Surrogate-model predictions

Within ML-r2SCAN+rVV10, Pbca PdSe2(001) on P4/nmm SrHBr(001) is found to have an ideal work of separation (W_sep) of 0.41 J/m^2.